A fitted model's guesses for materials that may not exist (not first-principles results).

According to ML-r²SCAN, Ba2Nb4V6Sn9O36 in C2/m (at 300 K) has a lattice thermal conductivity κl in the absence of isotopic disorder of 1.59 W/mK. At the ML-r2SCAN+rVV10 with HSE06 band edges level, InSe monolayer on a ZrSiTe electrode (remark: this method failed a lab check) shows a φBn of 0.86 eV. At the ML-r2SCAN+rVV10 with HSE06 band edges level, a trigonal Ge2Sb2Te5(0001)/rhombohedral MoS2(0001) heterostructure shows a barrier height for holes going from Ge2Sb2Te5 to MoS2 of 0.86 eV. At the ML-r²SCAN level, Mn3Ga2Fe3AsPd3 in Pmmm shows a Drude plasma frequency of 3.74 eV. According to ML-r²SCAN, a dilute solid solution of platinum in Cr in P4_132 has an enthalpy of dissolution of the solute from its elemental form of -0.61 eV. At the ML-r²SCAN level, CH3O3PSn in P21/c (at 300 K) shows a lattice thermal conductivity κl in the absence of isotopic disorder of 1.24 W/mK. According to ML-r²SCAN, MoFe5Pt6 in Immm has an electron-phonon resistivity at 300 K of 17.7 μΩ cm. According to ML-r²SCAN, a-Sb9Ge11Si16S64 (remark: a learned potential made the glass) has an εs of 7.26. At the ML-r²SCAN level, GaSnTaO6 in P-31c shows a valence-band hole effective mass of 3.03 m0. At the ML-HSE06 + SOC level, a Ga0.25Al0.75Sb/Ga0.3125Al0.6875Sb heterostructure grown on GaSb(001) (remark: this method failed a lab check) shows a barrier height for electrons going from Al0.75Ga0.25Sb to Al0.6875Ga0.3125Sb of 0.00 eV. According to ML-r2SCAN with HSE06 band edges, the Be4B/GaSb(001) contact (remark: this method failed a lab check) has a φBn of 0.27 eV. At the ML-r²SCAN level, the Mg2ZrSnO6 (101) surface in P-1 shows an IP of 6.37 eV. At the ML-r2SCAN+rVV10 level, AgMg(110) on top of MgTiO3(10−14) (ilmenite type) (remark: this method failed a lab check) shows a work of separation of 1.05 J/m2. At the ML-r2SCAN with HSE06 band edges level, Sc_S in AgScS2 in R-3m (remark: further charges may be stable) shows a charge-state transition level (0/-1) referenced to the VBM of 1.83 eV. According to ML-r²SCAN, La2SmTlTe2S4 in R-3m has an average lattice thermal conductivity κL at 300 K without isotope scattering (Boltzmann transport equation, r2SCAN) of 1.40 W/mK. At the ML-r²SCAN level, Sc4PtAlN in Cmcm shows a Drude plasma frequency of 1.71 eV. According to ML-RPBE, the Y2Sc2BeZnSi4 (20-1) surface in C2/m has an E_ads(H) from RPBE of -0.24 eV. At the ML-r2SCAN, quasi-harmonic to first order level, LiGa2 in R-3m shows an αV/3 at 300 K (r2SCAN) of 24.9 10⁻⁶/K. According to ML-r2SCAN with HSE06 band edges, N_O in AlTa3O9 in P-6c2 (remark: further charges may be stable) has a charge-state transition level (0/-1) referenced to the VBM of 2.32 eV. At the ML-r²SCAN level, the interchange of one Os atom and one Cr atom in Cr7Os in Im-3m (charge: 0) shows a close anti-site pair energy of 0.04 eV. According to ML-r²SCAN, Sr2F3I in P-3m1 has a shear modulus of 19.4 GPa. According to ML-r2SCANh, SnZrO3 in Pbam (remark: without LO-TO splitting) has a top zone-centre optical mode of 781 cm-1. According to ML-r²SCAN, RbNpO4 in P21/c has a clamped-ion dielectric permittivity ε(∞) of 3.72. According to ML-r²SCAN, the Be4SiO6 (001) surface in C222 (from the bulk band edges) has an IP of 7.93 eV. According to ML-r²SCAN, the C11H14N2O (010) surface in P2 has a surface energy σ of 0.05 J/m2. According to ML-r2SCAN with HSE06 band edges, HfW2 on ZnSe(001) (remark: this method failed a lab check) has a φBn of 1.10 eV. According to ML-HSE06 + SOC, a GaSb0.375As0.625/In0.5Al0.1875Ga0.3125As0.8125Sb0.1875 heterostructure grown on InAs(110) (remark: this method failed a lab check) has a barrier height for holes going from GaAs0.625Sb0.375 to In0.5Al0.1875Ga0.3125As0.8125Sb0.1875 of 0.29 eV. At the ML-HSE06 level, Ba3CaLa2Hf6O14 in Cmm2 shows a predicted energy gap of 0.07 eV. According to ML-r2SCAN with HSE06's shift, amorphous La44Ti26Nb21Ta9 oxide (remark: a learned potential made the glass; this method failed a lab check) has a predicted Tauc optical gap of 4.54 eV. According to ML-r2SCAN+rVV10 with HSE06 band edges, orthorhombic Fe3C(011)/cubic ZnS(110) (remark: this method failed a lab check) has a φBn of 1.41 eV. According to ML-r2SCAN+rVV10, bilayer SnTiTe4 (remark: this method failed a lab check) has a work of separation of 0.347 J/m2. According to ML-r²SCAN, Sn4BiTePSe3 in P-62m has a bulk modulus K of 34.6 GPa.